# Properties predicted by machine learning (not first-principles results)

[ML-r2SCAN with HSE06 band edges] CrB2/SiGe(001) (remark: this method failed a lab check): electron injection barrier = 0.71 eV
[ML-r2SCAN] Hf8O2N3 [R-3m, rhombohedral]: bulk modulus = 202 GPa